Surrogate-model predictions

Calculations on Ni2Ge(101) [Pnma] with a Tm(0001) [P6_3/mmc] overlayer with ML-estimated r²SCAN+rVV10 yield a W_sep of 3.7 J/m².

With ML-estimated r²SCAN+rVV10, we obtain for BaNiF6(11-20) [R-3m] with a ThRh3(110) [Pm-3m] overlayer (remark: this method failed a lab check: work of separation) a W_sep of 3.64 J/m².